compound	symmetry	method	elastic constant (C13) [GPa]
C16H22Ce2F14P4	P-1	ML-r²SCAN+rVV10	11
HgYAlTe3Se	P1	ML-r²SCAN+rVV10	25
Sc3Mg3Pt2Au	P-62m	ML-DFT (r2SCAN)	88
SiIr2P2	I4/mmm	ML-DFT (r2SCAN)	125
Zn2PtBr8	C2/m	ML-r²SCAN+U	10
HfV6Mo2Ru2Rh4	I41md	ML-DFT (r2SCAN)	168
LuIn3Pd2	P4/mmm	ML-DFT (r2SCAN)	82
Hf3Sc2Pt2	C2/m	ML-DFT (r2SCAN)	89
BiYMoO6	P-31c	ML-DFT (r2SCAN)	92
Ca2LaCo2Ni23	I41/amd	ML-DFT (r2SCAN)	106
ScFe6Ag2	P-3m1	ML-DFT (r2SCAN)	79
MgPt8As2	Immm	ML-DFT (r2SCAN)	163
CaNi5P5W3	P-62m	ML-DFT (r2SCAN)	138
ZrTi3GaPt15	P4/mmm	ML-DFT (r2SCAN)	200
YNi5Ga7	Imm2	ML-DFT (r2SCAN)	80
Ca2K12P7	P-6	ML-DFT (r2SCAN)	13
CaSnWO6	P-31c	ML-r²SCAN+U	57
Fe2Pd2NiIrGa2	P-4m2	ML-DFT (r2SCAN)	172
CaScPt2Zn2	P-3m1	ML-DFT (r2SCAN)	55
ZrYB4	P6/mmm	ML-DFT (r2SCAN)	88
Y4PTe2S	P2/m	ML-r²SCAN+rVV10	55
Sc2NiAu3Al4	P-4m2	ML-DFT (r2SCAN)	110
ScRhSnAl4	P4/mmm	ML-DFT (r2SCAN)	64
Sr6Bi2AsN	P21/c	ML-r²SCAN+rVV10	22
Sr3N4O13	C2/c	ML-DFT (r2SCAN)	26
Ca3ZrNb3N8	R-3m	ML-DFT (r2SCAN)	82
RuPd2Te2	Ibam	ML-DFT (r2SCAN)	82
La2NBr2	P-3m1	ML-r²SCAN+rVV10	16
MgRh4Ga6	I-42m	ML-DFT (r2SCAN)	109
Zn3Ga2Sc12S24	I-4m2	ML-DFT (r2SCAN)	58
AuBaGe2	Pnma	ML-DFT (r2SCAN)	34
Pt4Mg5Ge	P4/mmm	ML-DFT (r2SCAN)	99